Properties predicted by machine learning for materials that may not exist:

When the (012) surface of Ac2In3Sn3B2 [Pmmm] is calculated with ML-r²SCAN, the vacuum work function is 3.63 eV. When the (10-11) surface plane of Po4Te8H3N6 [P-3m1, #164] is calculated with ML-r²SCAN, the vacuum work function is 4.56 eV. When SnCa3 [P2/m, #10] is calculated with ML-r²SCAN, the predicted band gap is 0.00 eV. When YFeCuSi2 [I-4m2, #119] is calculated with ML-r²SCAN, the ωp is 2.83 eV. We ran ML-r²SCAN on melt-quenched amorphous SiO2-MgO (molar ratio 54:46) (remark: a learned potential made the glass) and found that its formation energy per atom is -2.92 eV atom⁻¹. When Li3PaNp2Te6 [C2/m, #12] is calculated with ML-r2SCAN+rVV10, the bulk modulus B0 is 39.1 GPa. We ran ML-HSE06 + spin-orbit coupling on the interface of InxGa1−xAs (x = 0.0625) with Si1−xGex (x = 0.375) (substrate: GaP(110)) (remark: this method failed a lab check) and found that its valence-band edge of the first layer above that of the second layer is 0.14 eV. When Fm-3m PbTe(100) on Fm-3m Ir(110) is calculated with ML-r2SCAN+rVV10 (remark: this method failed a lab check), the work of separation W_sep is 2.60 J/m². We ran ML-r²SCAN on SnP4O12 [P21, #4] and found that its ε_inf is 2.50. We ran ML-r2SCAN+rVV10 on Ag12Zn12PdIn11Se36 [Cm, #8] and found that its predicted band gap is 0.06 eV. We ran ML-r²SCAN on La2NbO4Cl3 [Pmmn, #59] and found that its me* is 3.3 m_e. We ran ML-r2SCAN+rVV10 on Na6LiSr2 [Pmma, #51] and found that its bulk modulus B0 is 10.1 GPa.